{"compound": "Ca3MoO6", "space_group": "R-3", "method": "ML-DFT (r2SCAN)", "remark": "without LO-TO splitting", "highest-frequency Γ mode without LO–TO splitting [cm^-1]": 780}
{"compound": "Y2TeO6", "space_group": "P42/mnm", "method": "ML-DFT (r2SCAN)", "rigidity modulus [GPa]": 73}
{"compound": "amorphous Al51As35Y14 oxynitride with 35% N", "method": "ML-DFT (r2SCAN)", "remark": "a learned potential made the glass", "energy of formation per atom [eV atom⁻¹]": -2.21}
{"compound": "Ag3NCrO3", "space_group": "R3c", "system": "neutral N monovacancy, under nitrogen-rich conditions", "method": "ML-DFT (r2SCAN)", "defect formation enthalpy ΔH_f [eV]": 1.07}
{"compound": "LiAg3TiSe4 (lithium silver titanium selenide)", "space_group": "P-43m", "method": "ML-r2SCAN+rVV10", "electron band mass [mₑ]": 2.31}
{"compound": "intermetallic CaFeIn", "space_group": "P4mm", "method": "ML-DFT (r2SCAN)", "rigidity modulus [GPa]": 25.5}
{"compound": "MgCa(O2)2", "space_group": "C2", "system": "(100) face, from the bulk band edges", "method": "ML-DFT (r2SCAN)", "valence band maximum below the vacuum level [eV]": 5.69}
{"compound": "Ba3Sn2O7 (barium tin oxide)", "space_group": "Fmm2", "system": "barium–tin anti-site defect pair, charge: 0", "method": "ML-DFT (r2SCAN)", "total energy change on exchanging the positions of two nearby atoms [eV]": 5.59}
{"compound": "K2Hf(AsO4)2", "space_group": "P-3", "system": "(10-12) surface", "method": "ML-DFT (r2SCAN)", "surface energy σ [J/m2]": 0.54}
{"compound": "interface of β-Al1.5Ga0.5O3 with β-Al1.25Ga0.75O3, (010) orientation, at the in-plane lattice constant of β-Ga2O3", "method": "an ML model of a dielectric-dependent hybrid + SOC", "remark": "this method failed a lab check", "conduction-band offset (β-Al1.25Ga0.75O3 minus β-Al1.5Ga0.5O3) [eV]": -0.17}
{"compound": "Co3BeSi4 (cobalt beryllium silicide)", "space_group": "R-3m", "method": "ML-DFT-PBEsol", "rigidity modulus [GPa]": 85}
{"compound": "Y3MgNi4Sn13Pd", "space_group": "Cmmm", "method": "ML-DFT (r2SCAN)", "estimated band gap [eV]": 0.00}
{"compound": "amorphous La96Hf4 oxide", "method": "ML-r2SCAN+rVV10", "remark": "a learned potential made the glass", "volumetric mass density [g/cm^3]": 6.33}
{"compound": "ScAs (100)/InP (111)B contact", "method": "ML-r2SCAN+rVV10 with HSE06 band edges", "remark": "this method failed a lab check", "n-SBH [eV]": 0.82}
{"compound": "NdCu(TeO3)2I", "space_group": "P2_1/c", "method": "ML-DFT (r2SCAN)", "hole effective mass [mₑ]": 5.2}
{"compound": "ScAlN2 (110) [wurtzite (10-10)]/cubic HfO2 (110) interface", "method": "ML-r2SCAN+rVV10", "remark": "this method failed a lab check", "work of separation W_sep [J/m2]": 2.52}